Estimated by a model fitted to DFT

Formula & Theory & Remark & Work of separation [J/m^2] \\
\hline
B2 TmTl (111) on tetragonal Ti$_3$Ge (110) & estimated r²SCAN+rVV10 & - & 2.41 \\
4H-CdBr$_2$ (0001) [4H polytype] on hexagonal ZnS (0001)A & estimated r²SCAN+rVV10 & - & 0.16 \\
tetragonal YPO$_4$ (110) on tetragonal ScPO$_4$ (110) & estimated r²SCAN+rVV10 & - & 1.05 \\
cubic IrP$_3$ (100) on tetragonal LiOH (001) & estimated r²SCAN+rVV10 & - & 0.18 \\
NaCl-type ErAs (100) on cubic Co$_2$MnSi (211) & estimated r²SCAN+rVV10 & - & 2.35 \\
fluorite-type PtIn$_2$ (111) on rhombohedral KTbS$_2$ (0001) & estimated r²SCAN+rVV10 & this method failed a lab check: work of separation & 0.37 \\
film of Sb (0001) on NbO (110) & estimated r²SCAN+rVV10 & this method has passed no lab check, and failed one on pairs that react & 1.8 \\
Fd-3m LaRu2(111) on P-3m1 La2O3(0001) & estimated r²SCAN+rVV10 & this method failed a lab check: work of separation & 1.25 \\
cubic LuS (100) on tetragonal Si$_3$Ge (110) [diamond structure (100)] & estimated r²SCAN+rVV10 & this method failed a lab check: work of separation & 1.95 \\
orthorhombic Sr$_3$Sn$_2$O$_7$ (100) on orthorhombic PdSe$_2$ (001) & estimated r²SCAN+rVV10 & - & 0.5 \\
Pm-3m TmTl(111) on I4/mmm Gd2BiO2(101) & estimated r²SCAN+rVV10 & - & 1.86 \\
tetragonal MoO$_2$ (100) on hexagonal TiSe (10-10) & estimated r²SCAN+rVV10 & - & 1.44 \\